| crystal | theory | remark | work of separation with slabs frozen at the interface geometry [J m⁻²] |
|---|---|---|---|
| OsRu/SiO<sub>2</sub> interface | ML-r²SCAN | a learned potential made the glass | 0.88 |